# ML estimates for materials that may not exist (not calculations)

ML-r²SCAN predicts that cubic Si$_{5}$P$_{6}$H$_{14}$ [I2$_{1}$3] has a m$_{h}$ of 5.1 m_e.
ML-r²SCAN predicts that Cs2RuF8 [C2/m] has a m$_{h}$ of 34 m_e.
ML-r²SCAN predicts that monoclinic KS$_{2}$AtO$_{8}$ [C2/m] has a m$_{h}$ of 7.2 m_e.
ML-r²SCAN predicts that orthorhombic YAl$_{3}$SiF$_{16}$ [Amm2] has a m$_{h}$ of 10.6 m_e.